Rough figures, taken from calculations and perturbed at random

* wurtzite AlN, Sc_Al-V_Al complex: approximate HSE06 (remark: Sc_Al–v_Al can rearrange into a lower defect; v_Al can rearrange into a lower defect) binding energy of the complex formed via Sc_Al(0) + v_Al(+1) → Sc_Al–v_Al(+1) 0.2 eV
* zinc-blende InP (F-43m), complex of Si substituting for In and an extra, interstitial H atom: approximate HSE06 thermodynamic +2/0 level above the valence band 0.44 eV
* wurtzite GaN, +1 state of interstitial Na: approximate HSE06 activation energy for migration (along [0 0 1]) 2.6 eV
* alpha-quartz GeO2 (P3121), F on O's site next to a vacancy of Ge: approximate HSE06 (remark: F_O–v_Ge(-3) may not be converged; F_O–v_Ge can rearrange into a lower defect; v_Ge can rearrange into a lower defect) binding energy (positive if they attract) (F_O(-1) + v_Ge(-2) → F_O–v_Ge(-3)) 3.83 eV
* HfZrO4 (Pc), F on O's site next to W on Hf's site, an ordered alloy: approximate HSE06 binding energy (positive if they attract) (F_O(+1) + W_Hf(+1) → F_O–W_Hf(+2)) -0.06 eV
* C (Fd-3m), Ge at a site normally held by C directly beside the H_i defect: approximate HSE06 energy gain upon Ge_C(0) + H_i(-1) → Ge_C–H_i(-1) -0.17 eV
* LaAlO3, mobile interstitial Ta in the +2 charge state, rhombohedral, unpaired electrons: 1: approximate HSE06 long-range migration barrier (in all three dimensions) 1.81 eV
* TiO2 (P42/mnm), vacancy-mediated W diffusion, rutile, on Ti's site, paired with a vacancy of Ti, charge -2: approximate r2SCAN migration barrier (along [0 0 1]) 2.13 eV
* corundum (Al2O3), complex of a F_O substitution and Zr on the Al site: approximate HSE06 binding energy (positive if they attract) (F_O(+1) + Zr_Al(+1) → F_O–Zr_Al(+2)) -0.39 eV
* germanium, complex of boron at a germanium site and a Bi_Ge substitution: approximate HSE06 binding energy for all-neutral constituents 1.39 eV
* silicon, H at an interstitial site and Ge occupying one Si site side by side: approximate HSE06 energy of the +1/-1 transition above the valence band top 0.78 eV
* monoclinic HfO2, S on the O site paired with a missing O atom: approximate HSE06 (remark: S_O–v_O(+8) is lower with its parts further apart; S_O–v_O(+8) has rearranged away from the named sites; S_O–v_O(+8) may not be converged; S_O–v_O(+6) is lower with its parts further apart; S_O–v_O(+6) has rearranged away from the named sites; S_O–v_O(+6) may not be converged; the host may rearrange around S_O–v_O(+6); the host may rearrange around S_O–v_O(+8); a level of S_O–v_O may be missing) +8/+6 charge-state transition energy above the VBM 0.34 eV
* SiO2 (P3221), interstitially diffusing Li, q = +1, α-quartz: approximate r2SCAN kinetic barrier to long-range diffusion (along [0 0 1]) 0.13 eV
* β-Ga2O3, Fe atom occupying a Ga site: approximate HSE06 0/-1 level, VBM-referenced 4.3 eV
* zinc-blende GaP (F-43m), Mg on Ga's site next to a vacancy of P: approximate HSE06 (remark: v_P can rearrange into a lower defect) fixed-charge binding energy (q = -3) -0.27 eV
* SiC (F-43m), interstitial W atom in charge state +1, 3C, unpaired electrons: 1: approximate r2SCAN migration barrier (in all three dimensions) 1.61 eV
* SnO2 (P42/mnm), Si interstitial with charge +4, rutile: approximate r2SCAN (remark: In r2SCAN a form with the displaced host atom further from the guest, or the host further rearranged, lies up to 0.2 eV below the lowest compact form) diffusion barrier (along [0 0 1]) 0.07 eV
* monoclinic ZrO2, extra, interstitial fluorine atom paired with a hydrogen interstitial: approximate HSE06 (remark: F_i–H_i can rearrange into a lower defect) transition level above valence band (+1/0) 1.19 eV
* ZnO, interstitial Mo atoms, q = +4, wurtzite, unpaired electrons: 2: approximate r2SCAN (remark: In r2SCAN a form with the displaced host atom further from the guest, or the host further rearranged, lies up to 0.8 eV below the lowest compact form) rate-limiting migration barrier (within the (0 0 1) plane) 0.83 eV
* hexagonal La2O3 (P-3m1), nearest-neighbor pair of zirconium at a lanthanum site and germanium substituting for lanthanum: approximate HSE06 (remark: Ge_La–Zr_La(0) has rearranged away from the named sites; the host may rearrange around Ge_La–Zr_La(0)) E(+2/0) − E_VBM 3.32 eV
* bixbyite In2O3 (Ia-3), complex of substitutional molybdenum on the indium sublattice and the indium vacancy: approximate HSE06 (remark: the host may rearrange around Mo_In–v_In(+3)) (+3/0) level measured from the valence band maximum 1.27 eV
* zinc-blende ZnSe, vacant Zn site beside In substituting for Zn: approximate HSE06 E(0/-1) − E_VBM 0.53 eV
* hafnon, HfSiO4, 1NN complex of the Ti-on-Hf substitution with a single O vacancy: approximate HSE06 pair binding energy (Ti_Hf(0) + v_O(+2) → Ti_Hf–v_O(+2)) 0.51 eV
* Si3N4 (P63/m), Cr(i)^+1, β-phase, unpaired electrons: 5: approximate r2SCAN migration barrier (along [0 0 1]) 0.34 eV